Predictions of a model fitted to DFT (not first-principles results).

ordered BeGeAs$_{1.5}$P$_{0.5}$ (C2, No. 5), substitutional Ga on the Ge site; ML-DD-RSH-CAM (remark: further charges may be stable); (+1/0) charge transition level above the VBM: 0.01 eV
Co$_{23}$Fe$_{62}$Hf$_{15}$ metallic glass; ML-r2SCAN meta-GGA (remark: a learned potential made the glass; the modulus is about 15% above a fully relaxed glass's); Young's modulus E: 142 GPa